Rough figures, taken from calculations and perturbed at random.

The (+2/+1) CTL above the VBM that approximate r2SCAN meta-GGA assigns to the N$_{\mathrm{B}}$-N$_{\mathrm{B}}$ complex in hexagonal BN is about 0.62 eV.
The approximate r2SCAN meta-GGA data give the (-3/-4) CTL above the VBM for the Mg$_{\mathrm{Hf}}$-Ti$_{\mathrm{Hf}}$ complex in monoclinic HfO$_{2}$ (P2$_{1}$/c, #14) (remark: Mg_Hf–Ti_Hf(-4) may not be converged) as 4.88 eV.
The (+2/0) CTL above the VBM for the Si$_{\mathrm{Ga}}$-H$_{\mathrm{i}}$ complex in hexagonal GaN, according to approximate HSE06 hybrid DFT, is 2.50 eV.
With approximate PBE0, the (+2/+1) CTL above the VBM for Ti on Zr's site next to a vacancy of O in monoclinic ZrO2 (P21/c) is about 3.8 eV.
Our approximate PBE0 estimate of the (+3/+2) CTL above the VBM for the N$_{\mathrm{O}}$-Si$_{\mathrm{Zr}}$ complex in monoclinic ZrO$_{2}$ is 2.4 eV.
Turning to V$_{\mathrm{O}}$ in θ-Al$_{2}$O$_{3}$ (C2/m, #12), the approximate HSE06 hybrid DFT acceptor ionization energy (0/-1) amounts to about 6.77 eV.
Property: (+1/0) CTL above the VBM; system: Si on Zn's site next to a vacancy of Zn in wurtzite ZnO (P63mc); approximate PBE0 value: about 0.98 eV.
Property: (+1/0) CTL above the VBM; system: V$_{\mathrm{N}}$ in wurtzite AlN; approximate HSE06 hybrid DFT value: 4.26 eV.
If approximate HSE06 hybrid DFT is used for the Si$_{\mathrm{Hf}}$-Ti$_{\mathrm{Hf}}$ complex in Hf1 O2 (Pca2$_{1}$, #29), the resulting (-2/-3) CTL above the VBM is about 4.70 eV.
The predicted (+1/0) CTL above the VBM for Ni$_{\mathrm{i}}$ in diamond cubic Si (Fd$\bar{3}$m, #227) (remark: at or just beyond a band edge in HSE06), using approximate HSE06 hybrid DFT, is about 0.3 eV.
If approximate PBE0 is used for Si vacancy in HfSiO4 (I41/amd) (remark: v_Si(0) can rearrange into a lower defect; v_Si can rearrange into a lower defect), the resulting acceptor ionization energy (0/-1) is about 2.57 eV.
In the approximate HSE06 hybrid DFT description of the Si$_{\mathrm{Y}}$-Zr$_{\mathrm{Y}}$ complex in cubic Y$_{2}$O$_{3}$ (Ia$\bar{3}$, #206), the (-1/-2) CTL above the VBM is 5.52 eV.
